ML estimates for materials that may not exist.

crystal  symmetry  theory  high-frequency dielectric constant ε$_{∞}$
AgAsWO$_{6}$  P$\bar{3}$1c  ML-HSE06  4.48